Machine-learning estimates, not calculations

P4/mmm FePt(001) with a P6₂22 NbGe₂(101̄0) overlayer
functional: estimated r2SCAN+rVV10
work of separation: 3.9 J/m2